Estimates, from a fitted model

ML-estimated Debye θ [K]:
Pb₀.₁Sn₀.₉O₀.₂₄Te₀.₇₆ | 178
P2₁/c IrOSi | 461
HNbPN3 | 489
GeW | 398
KSe₄Sn₂Y | 200
La₃Li₃O₂ | 255
CMn₃Ni | 452
TiAlZr | 367
Ge7Mo3 | 506
P4/nmm BiPrTe | 195
Fm-3m Pb0.88Sn0.12Se0.8Te0.2 | 176
I4mm Ga₃LaRu | 286
Mn₂O₄Zr | 483
BiRu₂ | 221
C₆H₅AlBr₂O | 204
Pnma Lu₀.₆Sc₀.₄MnSi | 377